# Values estimated by a neural network for known or invented materials

Task: estimate the ML-DFT-r2SCAN result for the (100) surface of FrNb3O8 in Cmcm (from the bulk band edges).
Answer: ionisation energy 6.09 eV

Task: estimate the ML-DFT-r2SCAN result for Hf4Zn2Si5 in P2/m.
Answer: enthalpy of formation -0.53 eV per atom

Q: What does ML-DFT-r2SCAN give for CsLuO2 in P63/mmc?
A: The incompressibility is 94 GPa.

Q: What does ML-DFT-r2SCAN give for crystalline Zr3HfC4 on amorphous Al2O3 with 7 O/nm² between them (remark: a learned potential made the glass; this method failed a lab check)?
A: The metal gate effective work function is 4.22 eV.

Q: What does ML-r2SCAN, quasi-harmonic to first order give for Bi3O3N in P63/m?
A: The mean linear thermal expansion coefficient at 300 K from r2SCAN is 12.7 ppm/K.

Q: What does ML-r2SCAN+rVV10 give for amorphous tin-germanium-arsenic (21 at.% Sn, 36 at.% Ge and 43 at.% As) (remark: a learned potential made the glass)?
A: The mass per unit volume is 5.59 g/cm³.

Q: What does ML-DFT-r2SCAN give for a dilute Mn solute in Ni in Fm-3m?
A: The heat of solution with respect to the pure elemental solute is -0.43 eV.

Task: estimate the ML-r2SCAN+rVV10 result for amorphous tin-zirconium-tantalum-selenium (32 at.% Sn, 21 at.% Zr, 16 at.% Ta and 31 at.% Se) (remark: a learned potential made the glass).
Answer: energy of formation ΔE_f -0.46 eV per atom